Formula & Space group & Functional & Result \\
\hline
Sr5Pd2 & P3 & ML-r2SCAN meta-GGA & modulus of hydrostatic compression 22 GPa \\
LiAlTiO₄ & P4₁22, #91 & ML-r2SCAN shifted to the HSE06 gap & ideal solar cell efficiency for a 0.5 μm thick absorber with direct absorption only 0.0 % \\